Estimates, from a fitted model

# ML-estimated band gap [eV]; ML-estimated room-temperature thermal conductivity [W/(m K)]
tetragonal NdSrTeO (P4/nmm): 1.52 4.89
Ag$_{6.8}$Cu$_{1.2}$SnSe$_6$: 0.77 0.270
In$_{1.97}$Zn$_{0.03}$O$_3$: 3.45 9.8
Dy$_{1.2}$Gd$_{0.8}$O$_3$: 5.26 3.74
LiOsO$_{2.55}$Cu$_{0.45}$: 0.16 4.34
Lu$_{0.85}$In$_3$Ga$_{0.15}$S$_6$: 1.75 1.28
AgInBr$_4$: 3.34 0.473
Y$_{1.95}$La$_{0.05}$O$_3$: 5.73 8.3
Nd(AgTe)$_3$: 0.70 0.440
Sn$_{0.85}$Ge$_{0.15}$S$_2$: 2.59 2.12
Na2SnP2: 1.50 2.21
Y$_{0.88}$Eu$_{0.12}$NbO$_4$: 4.69 3.01
KSb3(TeO6)2: 3.83 2.33
Sr$_2$MgO$_2$Cl$_2$: 5.61 2.14
Sc(InSe2)3: 1.35 0.92
Cs$_2$SiSe$_3$: 2.87 0.64